ML-hybrid DFT (HSE06) predicts that Zn2Ge2Sb3P(001) (C2, #5) (from the bulk band edges) has an ionisation energy of 4.48 eV. ML-r2SCAN+rVV10 gives Rb5KCl6 (C2/m, #12) a m_h of 5.1 m_e. ML-r2SCAN+rVV10 with HSE06 band edges predicts that MnPS3 (001) [C2/m] with a Bi2Te3 (0001) [R-3m] overlayer has a valence band offset (Bi2Te3 relative to MnPS3) of 1.39 eV. ML-DFT (r2SCAN) gives Ru3Cd on amorphous ZrO2 (remark: a learned potential made the glass) an unrelaxed interfacial separation energy per unit area of 0.99 J m-2.